All results below come from a machine-learned surrogate that estimates what the named method would give; none is a calculation or measurement. Some random noise has been added.

The surrogate r2SCAN value of the segregation energy (final minus initial energy as the dopant leaves the semiconductor interior for the best interface site) for an interstitial Cl atom at the Si(110) face beneath a layer of Zr5Ge3 (remark: an idealized interface) is about -3.4 eV.
The predicted interfacial segregation energy for an interstitial W atom at the interface between Ti and Ge(110) (remark: an idealized interface), using surrogate r2SCAN, is -3.11 eV.
Entry for the N interstitial at the plane of contact between HfRh3 and Si(110) (remark: an idealized interface): surrogate r2SCAN best-site segregation energy (interface minus semiconductor interior) = about -1.33 eV.
Surrogate r2SCAN puts the segregation energy (energy change on moving the dopant from inside the semiconductor to its most stable interface site) for Cr at an interstitial site at the Si(111) face beneath a layer of Sn (remark: an idealized interface) at -0.9 eV.
Surrogate r2SCAN bulk-to-interface segregation energy for the N-on-Si substitution where Hf5Ge3 (Mn5Si3 type) meets Si(110) (remark: an idealized interface): -3.8 eV.
In surrogate r2SCAN, the interfacial segregation energy associated with substitutional B on the Si site at the SiGe(001) face beneath a layer of NbIr (relaxed from COD 2310164) (remark: an idealized interface) is -0.9 eV.
For Si occupying one Ge site at the interface of Ge(111) with an overlayer of Er5Si3 (remark: an idealized interface), surrogate r2SCAN gives the bulk-to-interface segregation energy as about 0.0 eV.
